Estimates from a network trained on simulations for real and hypothetical materials

ML-DFT (r2SCAN) predicts that the Hf<sub>5</sub>TiGa<sub>24</sub>O<sub>48</sub>(10-2) surface (space group P2/m) has an ionization energy of 7.65 eV. ML-r2SCAN+rVV10 predicts that the CsSbTeSe(001) surface (space group P2<sub>1</sub>/m) has an ionization energy of 4.43 eV.